Tl2BiInSe4 (#82) by ML-r2SCAN+rVV10 (remark: without LO-TO splitting) -> highest-frequency Γ mode without LO–TO splitting 198 1/cm
Ba3Ca3TeSe5 (C2/m) by ML-r2SCAN+rVV10 -> predicted bandgap energy 2.00 eV
Mg3AlZn2Cu3S8 (R-3) by ML-DFT-r2SCAN -> r2SCAN electronic dielectric constant 5.87
Ce6Mo3I8Cl16 (P-3m1) by ML-r2SCAN+rVV10 (remark: without LO-TO splitting) -> highest-frequency Γ mode without LO–TO splitting 291 1/cm
Cs2PbMn2S6 (#12) by ML-r2SCAN+rVV10 -> heat of formation -0.98 eV/atom
InAs/Zn0.1875Mg0.8125S0.9375Te0.0625 on InP(001) by ML-HSE06 with spin–orbit coupling (remark: this method failed a lab check) -> valence band step from Zn0.1875Mg0.8125S0.9375Te0.0625 to InAs 1.57 eV
non-crystalline Ag10Ge18Sb30Se42 (at.%) by ML-DFT-r2SCAN (remark: a learned potential made the glass) -> static relative permittivity εr 26.4
Ni(111) on BeO(11−20) (wurtzite structure) by ML-r2SCAN+rVV10 with HSE06 band edges -> n-type SBH 5.23 eV
BaSi(BO3)2 (#148), at 300 K by ML-DFT-r2SCAN -> lattice thermal conductivity without isotope scattering 7.3 W/mK
Y4AgPt2O (#164) by ML-DFT-r2SCAN -> heat of formation -1.45 eV/atom
fcc Au, dilute Mo solute by ML-DFT-r2SCAN -> enthalpy of solution from the pure element 1.35 eV
MgSe/In0.9375Ga0.0625As on GaSb(001) by ML-HSE06 with spin–orbit coupling (remark: this method failed a lab check) -> valence band step from In0.9375Ga0.0625As to MgSe -1.66 eV